## Li2AgSiO4 in P42/m, #84
ML-HSE results
ε_inf: 3.65

## CuBS2 in P21/c, (100) surface
ML-r²SCAN results
surface energy: 0.13 J/m²

## Ba15VS16 in Im-3m, #229
ML-r2SCAN+rVV10 results
shear modulus of elasticity: 26.2 GPa

## I-4 Zr3Te(100)/I4/mmm Rb2HgO2(001)
ML-r2SCAN+rVV10 with HSE06 band edges results
remark: this method failed a lab check
electron barrier height: 0.88 eV

## Y2Mg17 in R-3m, #166
ML-r²SCAN results
predicted E_gap: 0.00 eV

## melt-quenched amorphous Si21.8Mg13.5Y4.4O53.7N6.6
ML-r²SCAN results
remark: a learned potential made the glass
predicted gap with tail states: 3.81 eV

## VNi12Si3 in P4/mmm, #123, (110) slab
ML-LDA results
work function: 4.83 eV

## amorphous SiO2/HfO2 with an oxide layer of 75% Ga and 25% Gd
ML-r²SCAN results
remark: a learned potential made the glass; this method failed a lab check; the HfO2 is largely crystalline
ΔVT: -0.056 V

## TiN(001) on SnO2-ended BaSnO3(001) (cubic perovskite structure)
ML-r2SCAN+rVV10 results
remark: this method failed a lab check
work of separation: 2.03 J/m²

## MnCd4Se2S3 in C2, #5
ML-r2SCAN+rVV10 results
shear modulus of elasticity: 15.3 GPa

## Co4IrSb in P4/mmm, #123
ML-r²SCAN results
bulk modulus B0: 146 GPa

## EuPt4In in F-43m, #216
ML-r²SCAN results
bare plasma frequency ωpl: 3.27 eV

## C12H10MnN4O10 in C2/c, #15
ML-r²SCAN results
formation energy per atom: -0.60 eV atom⁻¹

## amorphous Si75B25 oxynitride with 36% N
ML-r2SCAN with HSE06's shift results
remark: a learned potential made the glass; this method failed a lab check
predicted E_Tauc: 5.35 eV

## ordered Sc0.25In0.75N in Cm, #8, (010) slab
ML-r²SCAN results
surface energy: 1.54 J/m²

## Sr2Mg2Bi3 in C2/m, #12
ML-r2SCAN+rVV10 results
bulk modulus B0: 34.8 GPa

## YScIn in P-62m, #189, one indium and one scandium atom with their lattice sites swapped, charge: 0
ML-r²SCAN results
close anti-site pair energy: 1.64 eV

## Pa-3 CoS2(100) on F-43m AlAs(111)A
ML-r2SCAN+rVV10 with HSE06 band edges results
remark: this method failed a lab check
electron barrier height: 1.25 eV

## F-43m GaP(111)B/P63/m AcCl3(10-10)
ML-r2SCAN+rVV10 with HSE06 band edges results
barrier height for holes going from the film to the substrate: 3.27 eV

## CrGa3 in Pnma, #62
ML-r²SCAN results
formation energy per atom: -0.02 eV atom⁻¹

## Sr2Ca2Bi2O in I4/mmm, #139, (112) slab, from the bulk band edges
ML-r²SCAN results
ionisation energy: 3.45 eV

## RuV2O5 in C2/c, #15
ML-r2SCAN+U+rVV10 results
formation energy per atom: -2.03 eV atom⁻¹

## LiZn2BS4 in I-42m, #121, Li_S center
ML-r2SCAN+rVV10 with HSE06 band edges results
remark: further charges may be stable
trap level Et − Ev (−1/0): 2.90 eV

## Fe3Y on amorphous Al2O3 with 2 O/nm² between them
ML-r²SCAN results
remark: a learned potential made the glass
work of separation W_sep without relaxation: 3.00 J/m²